Estimated by a model fitted to DFT

| Crystal | Method | Remark | Result |
|---|---|---|---|
| C2/m AlNbO4 (20-1)/Pnnm Bi2O2S (021) | ML-predicted r²SCAN+rVV10 | - | ideal work of separation (W_sep) 1.07 J m⁻² |
| Pm-3m TbZn(110) on P21/m TaSe3(10-2) | ML-predicted r²SCAN+rVV10 | - | ideal work of separation (W_sep) 1.86 J m⁻² |
| Fm-3m Ir(110) on P-3m1 CaMg2Bi2(0001) | ML-predicted r²SCAN+rVV10 | this method failed a lab check: work of separation | ideal work of separation (W_sep) 2.81 J m⁻² |
| CaSnO3 (001) (orthorhombic perovskite structure) with a Pt3Sn (111) overlayer | ML-predicted r²SCAN+rVV10 | this method failed a lab check: a work of adhesion's change between two substrates | separation work 1.38 J m⁻² |
| Pm-3m YAg (110)/Pm-3m ErMg (100) | ML-predicted r²SCAN+rVV10 | - | ideal work of separation (W_sep) 2.04 J m⁻² |
| C2/m TaAs2 (10-1)/P-3m1 SiTe2 (0001) | ML-predicted r²SCAN+rVV10 | - | ideal work of separation (W_sep) 0.35 J m⁻² |
| Fm-3m Ni (111)/P63mc MgTe (10-10) | ML-predicted r²SCAN+rVV10 | this method failed a lab check: work of separation | ideal work of separation (W_sep) 1.27 J m⁻² |
| R-3m Ti8C5 (0001)/Pm-3m Cu3Au (111) | ML-predicted r²SCAN+rVV10 | - | ideal work of separation (W_sep) 4.11 J m⁻² |